Neural-network predictions for possibly hypothetical materials (not simulated directly):

amorphous Zn-B-Ti-O (cation ratio Zn:B:Ti = 57:29:14); ML-DFT-r2SCAN (remark: a learned potential made the glass); static dielectric constant: 11.9
amorphous Al-Zr-Ti-O (cation ratio Al:Zr:Ti = 75:16:9); ML-DFT-r2SCAN (remark: a learned potential made the glass); static dielectric constant: 12.1
amorphous Hf-Zn-O (cation ratio Hf:Zn = 72:28); ML-DFT-r2SCAN (remark: a learned potential made the glass); static dielectric constant: 18.4
amorphous Se89Fe11 oxide; ML-DFT-r2SCAN (remark: a learned potential made the glass); static dielectric constant: 10.1
amorphous Sn-Al-Zn-O (cation ratio Sn:Al:Zn = 43:36:21); ML-DFT-r2SCAN (remark: a learned potential made the glass); static dielectric constant: 12.5
amorphous (Si0.43Hf0.25Zr0.21Ti0.11)O2; ML-DFT-r2SCAN (remark: a learned potential made the glass); static dielectric constant: 11.0
amorphous (Si0.74Zr0.26)O2; ML-DFT-r2SCAN (remark: a learned potential made the glass); static dielectric constant: 6.21
amorphous germanium-antimony-selenium-sulfur (24 at.% Ge, 5 at.% Sb, 57 at.% Se and 14 at.% S); ML-DFT-r2SCAN (remark: a learned potential made the glass); static dielectric constant: 8.5
amorphous zirconium-silicon-selenium (11 at.% Zr, 42 at.% Si and 47 at.% Se); ML-DFT-r2SCAN (remark: a learned potential made the glass); static dielectric constant: 10.1
amorphous tin-germanium-silicon-tellurium (6 at.% Sn, 14 at.% Ge, 6 at.% Si and 74 at.% Te); ML-DFT-r2SCAN (remark: a learned potential made the glass); static dielectric constant: 28.6
amorphous Nb48Al38La11Si3 oxide; ML-DFT-r2SCAN (remark: a learned potential made the glass); static dielectric constant: 16.2
amorphous Hf-Al-O (cation ratio Hf:Al = 54:46); ML-DFT-r2SCAN (remark: a learned potential made the glass); static dielectric constant: 14.6
amorphous As26Ge22Sb22Se30; ML-DFT-r2SCAN (remark: a learned potential made the glass); static dielectric constant: 21.4
amorphous Sb27In11Te49S13; ML-DFT-r2SCAN (remark: a learned potential made the glass); static dielectric constant: 36.5
amorphous Ge-Ga-Zn-O (cation ratio Ge:Ga:Zn = 37:32:31); ML-DFT-r2SCAN (remark: a learned potential made the glass); static dielectric constant: 10.4
amorphous tungsten-silicon-tellurium (44 at.% W, 20 at.% Si and 36 at.% Te); ML-DFT-r2SCAN (remark: a learned potential made the glass); static dielectric constant: 18.4
amorphous arsenic-tellurium-selenium (22 at.% As, 11 at.% Te and 67 at.% Se); ML-DFT-r2SCAN (remark: a learned potential made the glass); static dielectric constant: 12.6
amorphous Si41Al34Co25 oxide; ML-DFT-r2SCAN (remark: a learned potential made the glass); static dielectric constant: 6.61
amorphous Si68Al19B13 oxynitride with 30% N; ML-DFT-r2SCAN (remark: a learned potential made the glass); static dielectric constant: 5.61
amorphous S44Si33Al16Zn7 oxide; ML-DFT-r2SCAN (remark: a learned potential made the glass); static dielectric constant: 4.74
amorphous Ta55Al26Hf19 oxide; ML-DFT-r2SCAN (remark: a learned potential made the glass); static dielectric constant: 15.2
amorphous Sn57Ge32Te11 oxide; ML-DFT-r2SCAN (remark: a learned potential made the glass); static dielectric constant: 12.6
amorphous TiSi4 (2.321 g/cm3); ML-DFT-r2SCAN (remark: a learned potential made the glass); static dielectric constant: 19.2
amorphous Si27.2Al10.1O48.9N13.8; ML-DFT-r2SCAN (remark: a learned potential made the glass); static dielectric constant: 5.79
amorphous IGTO (Sn:In:Ga = 59:25:16); ML-DFT-r2SCAN (remark: a learned potential made the glass); static dielectric constant: 14.7
amorphous Se68Ba32 oxynitride with 18% N; ML-DFT-r2SCAN (remark: a learned potential made the glass); static dielectric constant: 10.8
amorphous Sn50Se41Si9 oxide; ML-DFT-r2SCAN (remark: a learned potential made the glass); static dielectric constant: 10.4
amorphous Ta-Ti-Nb-O (cation ratio Ta:Ti:Nb = 49:43:8); ML-DFT-r2SCAN (remark: a learned potential made the glass); static dielectric constant: 23.4
amorphous Sb85Mg15 oxide; ML-DFT-r2SCAN (remark: a learned potential made the glass); static dielectric constant: 14.0
amorphous Si26.6Y10.4Al1.5O41.8N19.6; ML-DFT-r2SCAN (remark: a learned potential made the glass); static dielectric constant: 9.6
amorphous Si37.1Mg2O30.5N30.5; ML-DFT-r2SCAN (remark: a learned potential made the glass); static dielectric constant: 6.52
amorphous Al-Si-B-O (cation ratio Al:Si:B = 53:35:12); ML-DFT-r2SCAN (remark: a learned potential made the glass); static dielectric constant: 5.85